Surrogate-model predictions for real and hypothetical materials:

We ran ML-r2SCAN meta-GGA on Ga6La4RuSc3 (P-62m, No. 189) and found that its plasma frequency is 2.12 eV.

When Fm-3m PbSe(111) on I41/amd ZrSiO4(100) is calculated with ML-r²SCAN+rVV10 with HSE06 band edges, the valence offset (film less substrate) is 4.68 eV.

When Pb on Bi's site in Bi2Te3 (Ia-3) is calculated with ML-r²SCAN with HSE06 band edges (remark: further charges may be stable), the transition level above valence band (0/-1) is 0.02 eV.

When Fe2Rh (P-3m1) is calculated with ML-r2SCAN meta-GGA, the plasma frequency is 5.58 eV.

When an amorphous SiO2/HfO2 gate stack with SrO_x dipole layer is calculated with ML-r2SCAN meta-GGA (remark: a learned potential made the glass; this method failed a lab check; the HfO2 is largely crystalline), the threshold shift is -1.148 V.

We ran ML-r2SCAN meta-GGA on a (210)-oriented B2NSb6Sc12Ti6 surface (F-43m, No. 216) and found that its surface energy is 1.40 J/m2.

When amorphous Al48Hf28La24 oxide is calculated with ML-r²SCAN with HSE06's shift (remark: a learned potential made the glass; this method failed a lab check), the estimated Tauc gap is 5.84 eV.

When a (113)-oriented Fe2NbNi9 surface (P4/mmm, No. 123) is calculated with an ML model of the study of adsorption in HSE06 (starting from r²SCAN's structures), the adsorption energy of H by HSE06 is -0.88 eV.

When the Zn_Sr–Sr_Zn double antisite in In4SrZn (Cmcm, No. 63) (charge: 0) is calculated with ML-r2SCAN meta-GGA, the energy to exchange two nearby atoms is 1.66 eV.

When Ir3Ru5 (Pmm2, No. 25) is calculated with ML-r2SCAN meta-GGA, the formation energy is -0.04 eV/atom.

When the interface of KTaO3 with KTa0.5Sb0.5O3 on a (001) LaAlO3 substrate is calculated with an ML model of a dielectric-dependent hybrid+SOC (remark: this method failed a lab check), the hole barrier from the first layer into the second is 0.41 eV.

When silicon aluminum calcium oxynitride glass (Al/(Si+Al+Ca) = 0.35, Ca/(Si+Al+Ca) = 0.15, N/(N+O) = 0.05) is calculated with ML-r²SCAN with HSE06's shift (remark: a learned potential made the glass; this method failed a lab check), the estimated Tauc gap is 6.22 eV.

When the HfH2/SiGe (001) contact is calculated with ML-r²SCAN with HSE06 band edges (remark: this method failed a lab check), the electron barrier is 0.49 eV.

We ran ML-HSE06 hybrid DFT on BaAcCuSe3 (Cmcm) and found that its electronic permittivity is 5.92.

We ran ML-r²SCAN+rVV10 with HSE06 band edges on Fm-3m RbCl(100) on F-43m InSb(110) and found that its valence offset (film less substrate) is -3.41 eV.

When Hf0.53B0.31Si0.08Zr0.08O1.85 glass is calculated with ML-r²SCAN with HSE06's shift (remark: a learned potential made the glass; this method failed a lab check), the estimated Tauc gap is 5.65 eV.

We ran ML-r2SCAN meta-GGA on Ba2PdH4 (P21/m) and found that its shear modulus is 14.2 GPa.

When a (010)-oriented Cl22HoMg6RbSn3 surface (P-1, No. 2) is calculated with ML-r²SCAN+rVV10, the surface energy is 0.25 J/m2.

When the Pnma ThS2 (001)/Pn-3m SiC2N4 (100) interface is calculated with ML-r²SCAN+rVV10 with HSE06 band edges, the valence offset (film less substrate) is 1.32 eV.

We ran an ML model of the study of adsorption in HSE06+D4 (starting from r²SCAN's structures) on a (010)-oriented Au5Na3S4 surface (Ccc2, No. 37) and found that its adsorption energy of CO by HSE06+D4 is -0.46 eV.

When CsK5Mg6F18 (Cmcm) is calculated with ML-r²SCAN+rVV10, the hole mass is 10.9 m_e.

When MgO4RhZn (Imma, No. 74) is calculated with ML-r2SCAN meta-GGA, the bulk modulus is 170 GPa.

We ran ML-r²SCAN with hybrid band edges on amorphous Y0.9Ta0.1O1.6 in contact with single-layer WS2 (remark: a learned potential made the glass; this method failed a lab check) and found that its electron barrier is 3.06 eV.

We ran ML-HSE06+SOC on the interface of Al0.375Ga0.625As0.375P0.625 with Al0.375Ga0.625As0.5P0.5 on a (001) GaAs substrate (remark: this method failed a lab check) and found that its hole barrier from the first layer into the second is -0.03 eV.

When Sr2BiAs2 (P4/mbm) is calculated with ML-r²SCAN+rVV10, the estimated band gap is 0.00 eV.

When P3121 GaPO4 (0001) with a P6/mmm LaGa2 (0001) overlayer is calculated with ML-r²SCAN+rVV10 (remark: this method failed a lab check), the work of separation is 3.23 J/m².

We ran ML-r²SCAN+rVV10 on AgInSe2 (I-42d, No. 122) and found that its mean lattice thermal conductivity with one isotope of each element at 300 K by the Boltzmann equation in r2SCAN is 0.67 W/(m K).

We ran ML-r²SCAN with HSE06's shift on Se0.65Si0.21Te0.14 glass (remark: a learned potential made the glass; this method failed a lab check) and found that its estimated Tauc gap is 1.43 eV.

When the R-3m PtCoO2 (0001)/P21/m PbTi3O7 (001) contact is calculated with ML-r²SCAN+rVV10 with HSE06 band edges (remark: this method failed a lab check), the electron barrier is 1.15 eV.

When P3Pt4Y (P4/mmm, No. 123) is calculated with ML-r2SCAN meta-GGA, the bulk modulus is 173 GPa.

When Fm-3m Rb2SnCl6(110) on P4/mmm FePt(001) is calculated with ML-r²SCAN+rVV10 (remark: this method failed a lab check), the work of separation is 1.42 J/m².

We ran ML-r²SCAN+rVV10 on Rb2HgGeTe4 (Fddd) (temperature: 300) and found that its mean lattice thermal conductivity with one isotope of each element at 300 K by the Boltzmann equation in r2SCAN is 0.282 W/(m K).